# Learned estimates of DFT results for known or invented materials

an ML model of a learned potential run on melt-quenched amorphous Te0.79Si0.14S0.07 finished: density = 5.0 g/cm³
ML-r2SCAN+rVV10 with HSE06 band edges run on AgCd2InS4 [I-42m], Sc on In's site (remark: further charges may be stable) finished: transition level above valence band (0/-1) = 2.3 eV
ML-r2SCAN with HSE06's shift run on melt-quenched amorphous S0.63Te0.31Ge0.06 (remark: a learned potential made the glass; this method failed a lab check) finished: estimated Tauc gap = 1.1 eV
ML-r²SCAN run on NaCuSi5Rh2 [P4/mmm] finished: shear modulus = 41 GPa
ML-r2SCAN+rVV10 run on Ra2S3Sr [P-3m1] finished: shear modulus = 27 GPa
ML-r2SCAN+D4 run on tin(IV) sulfide [Fd-3m], (110) slab finished: ionization energy = 6.2 eV
ML-r²SCAN run on Sc3SnTe [P4/nmm] finished: shear modulus = 39 GPa
ML-RPBE run on IrRuSe4 [Cmmm], (010) slab finished: adsorption energy of OH by RPBE = 0.7 eV
ML-r2SCAN with HSE06 band edges run on Nb2AlC/ZnTe (001) contact (remark: this method failed a lab check) finished: electron barrier = 1.2 eV
ML-GW (G₀W₀@r2SCAN) run on vanadium(III) oxide chloride [Pmmn] finished: estimated band gap = 2.2 eV
ML-r²SCAN run on crystalline Cd on amorphous HfO2 (remark: a learned potential made the glass; this method failed a lab check) finished: effective work function = 4.0 eV
ML-r²SCAN run on K3ReTeO8 [R3m] finished: shear modulus = 19 GPa